Machine-learning estimates, not calculations

## P4/nmm BiOI(001) with a P2$_{1}$3 RhSi(110) overlayer
surrogate r2SCAN+rVV10 results
remark: this method failed a lab check: work of separation
work of separation: 0.3 J/m^2